# Output of a DFT surrogate for known or invented materials (not calculations)

## SiI2Cl (C2/m)
ML-r2SCAN results
electronic permittivity by r2SCAN: 3.20

## Be2Ge2As3P (C2, no. 5)
ML-r2SCAN results
electronic permittivity by r2SCAN: 10.9

## Tl2Np2O7 (C2/m, no. 12)
ML-r2SCAN results
electronic permittivity: 5.16

## Na4WSe4S (P-1, no. 2)
ML-HSE06 results
electronic permittivity: 4.80